Surrogate-model predictions

surrogate r2SCAN+rVV10 gives a P2_1/m ZrTe3 (10-1)/F-43m ThNiSn (110) junction (remark: this method failed a lab check: work of separation) an interface separation energy of 1.81 J m⁻².
surrogate r2SCAN+rVV10 predicts that Pnma Nb2C(201) on R-3 CrCl3(0001) (remark: this method failed a lab check: work of separation) has an interface separation energy of 0.63 J m⁻².
surrogate r2SCAN+rVV10 predicts that Pm-3m RuAl(110) on Pm-3m TmIn3(110) has an interface separation energy of 2.76 J m⁻².
surrogate r2SCAN+rVV10 predicts that a P4_12_12 SiO2 (001)/Fm-3m RbI (110) junction has an interface separation energy of 0.96 J m⁻².
surrogate r2SCAN+rVV10 gives P42/mnm Ti2N(110) on Fm-3m NbN(100) an interface separation energy of 3.85 J m⁻².
surrogate r2SCAN+rVV10 predicts that an I4/mcm Ir3Si (001)/Im-3m Li (100) junction has an interface separation energy of 3.44 J m⁻².
surrogate r2SCAN+rVV10 predicts that the TiSi2 (111) (C54 type)–Cu (001) interface (remark: this method has passed no lab check, and failed one on pairs that react) has a work of interfacial separation per unit area of 2.93 J m⁻².
surrogate r2SCAN+rVV10 predicts that a Fd-3m Fe3O4 (100)/I4/mcm TlInSe2 (211) junction (remark: this method failed a lab check: work of separation) has an interface separation energy of 0.63 J m⁻².
surrogate r2SCAN+rVV10 predicts that a Fd-3m LiZn (111)/Im-3m V (100) junction has an interface separation energy of 2.32 J m⁻².
surrogate r2SCAN+rVV10 gives a P6_3/mmc Pr (0001)/P-3m1 CaMg2As2 (10-11) junction (remark: this method failed a lab check: work of separation) an interface separation energy of 1.26 J m⁻².
surrogate r2SCAN+rVV10 gives an I4_1/amd Sn (100)/P-3m1 Co2AlSi2 (11-20) junction an interface separation energy of 1.72 J m⁻².
surrogate r2SCAN+rVV10 predicts that a P6_3/mmc Ti3SiC2 (0001)/Im-3m Nb (111) junction has an interface separation energy of 5.14 J m⁻².
surrogate r2SCAN+rVV10 predicts that a Pm-3m LuPd (110)/Fm-3m YH2 (110) junction has an interface separation energy of 1.65 J m⁻².
surrogate r2SCAN+rVV10 gives a Pm-3m TiIr3 (110)/P2/c Lu2WO6 (101) junction (remark: this method failed a lab check: work of separation) an interface separation energy of 2.1 J m⁻².
surrogate r2SCAN+rVV10 gives a P4/mmm MnPd (101)/P6_3/mmc Pr (0001) junction an interface separation energy of 2.72 J m⁻².
surrogate r2SCAN+rVV10 predicts that Pm-3n Nb3Ge(100) on I4/mcm Nb5Si3(100) has an interface separation energy of 4.6 J m⁻².